Rough figures, taken from calculations and perturbed at random

crystal	symmetry	case	method	remark	result
alpha-quartz SiO2	-	first-neighbour pair formed by the Mg_Si substitutional defect and Cu at an interstitial site	approximate HSE06	Mg_Si–Cu_i can rearrange into a lower defect; the host may rearrange around Mg_Si(0)	complex binding energy for total charge +2 1.82 eV
hafnon, HfSiO4	-	1NN complex of one La atom in place of a host Hf atom with an extra H atom between lattice sites	approximate HSE06	-	binding energy associated with La_Hf(-1) + H_i(-1) → La_Hf–H_i(-2) 0.97 eV
monoclinic ZrO2	P21/c	N on O's site next to Sr on Zr's site	approximate HSE06	N_O–Sr_Zr(0) has rearranged away from the named sites; the host may rearrange around N_O–Sr_Zr(0); the host may rearrange around Sr_Zr(0)	binding energy in the neutral charge state 3.04 eV
4H-SiC	-	Mg_Si-O_C pair	approximate HSE06	-	Fermi-level-dependent binding energy at mid-gap 3.28 eV
bulk 2H-MoS2	-	C on S's site next to Cl on S's site	approximate HSE06	-	location of ε(0/-1) above the valence band edge 0.5 eV
bixbyite Y2O3	-	+1 state of interstitially diffusing Ga	approximate r2SCAN	-	activation energy for migration (in all three dimensions) 1.08 eV
crystalline InGaZnO4, with Ga and Zn ordered in rows	-	Hf_In substitution next to a Zn vacancy	approximate HSE06	the host may rearrange around Hf_In–v_Zn(+2); a lower state of Hf_In–v_Zn(+2) may be missing; the host may rearrange around Hf_In–v_Zn(+1)	+2/+1 charge-state transition energy above the VBM 0.5 eV
silicon	-	gallium substituting for silicon paired with substitutional gallium on the silicon sublattice	approximate HSE06	-	binding energy of the neutral pair 0.79 eV
ZnSe	-	Ti_int^+2, zinc-blende, unpaired electrons: 2	approximate r2SCAN	The search reached its limit of time before it had tried every likely hop, so a lower path is likelier than usual	migration enthalpy (in all three dimensions) 1.15 eV
monoclinic HfO2	-	single O vacancy directly beside Sc substituting for Hf	approximate HSE06	-	pair binding energy (Sc_Hf(-1) + v_O(0) → Sc_Hf–v_O(-1)) -0.12 eV
AlAs	-	O(i) [-2], zinc-blende	approximate r2SCAN	-	long-range migration barrier (in all three dimensions) 2.48 eV
HfZrO4	Pc	nearest-neighbor pair of yttrium on the zirconium site and an aluminum atom occupying a zirconium site, an ordered alloy	approximate HSE06	-	energy lowering upon pairing, Al_Zr(0) + Y_Zr(0) → Al_Zr–Y_Zr(0) 1.37 eV
beta-Ga2O3	-	1NN complex of Ca occupying one Ga site with the Cl-on-O substitution	approximate HSE06	-	ε(+2/+1) referenced to the valence band edge 0.38 eV
SrTiO3	I4/mcm	-1 state of N interstitial, tetragonal	approximate HSE06	-	migration enthalpy (in all three dimensions) 1.26 eV
InP	F-43m	N(i)(0), zinc-blende, unpaired electrons: 1	approximate r2SCAN	In r2SCAN, at the highest saddle, a mostly filled level lies 0.20 eV above the host's conduction edge, so with that method's gap the defect may not hold this charge there	diffusion barrier (in all three dimensions) 1.49 eV
bulk hexagonal BN	-	N_B-V_B complex	approximate HSE06	N_B–v_B(+3) can rearrange into a lower defect; a lower state of N_B–v_B(+3) may be missing; N_B–v_B(+3) may not be converged; N_B–v_B(+2) may not be converged	+3/+2 level, VBM-referenced 0.13 eV